At the ML-r2SCAN+rVV10 with HSE06 band edges level, the Br_Se defect in indium monoselenide (C2/m, no. 12) (remark: further charges may be stable) shows a transition level above valence band (+1/0) of 1.58 eV.
At the ML-r2SCAN+U level, F4GeMn (Pmn2_1, no. 31) (remark: without LO-TO splitting) shows a top optical phonon of 517 cm⁻¹.
According to ML-DFT (r2SCAN), the (111) surface of RuRh (C2/m) has a work function of 4.89 eV.
According to ML-DFT (r2SCAN), Ga5NbTi6 (Cmmm, no. 65) has an energy of formation of -0.45 eV per atom.
According to ML-r2SCAN+rVV10, an Im-3m Na(100)/Pm-3m NbO(110) stack (remark: this method failed a lab check) has a work of separation of 0.97 J/m².
At the ML-r2SCAN with HSE06's shift level, melt-quenched amorphous Si0.55Ca0.45O0.926N0.416 (remark: a learned potential made the glass; this method failed a lab check) shows an estimated Tauc gap of 5.11 eV.
At the ML-r2SCAN with HSE06's shift level, amorphous Te81Sn19 oxide (remark: a learned potential made the glass; this method failed a lab check) shows an estimated Tauc gap of 3.54 eV.
According to ML-DFT (r2SCAN), ZrSi on H-terminated diamond(111) has an interface energy of 0.91 J/m².
At the ML-DFT (r2SCAN) level, Na4MoO4 (P-421c) shows a shear modulus of 22.7 GPa.
At the ML-DFT (r2SCAN) level, the (100) surface of Y4RhS3 (Cmcm) shows a surface energy of 0.97 J/m².
At the ML-r2SCAN+rVV10 level, AsCs3Se3 (R3m, no. 160) shows a hole mass of 6.1 m_e.
According to ML-r2SCAN with HSE06 band edges, the V_O defect in O4PaTb (C2/c, no. 15) (remark: further charges may be stable; 4f levels left out) has a transition level above valence band (0/-1) of 4.34 eV.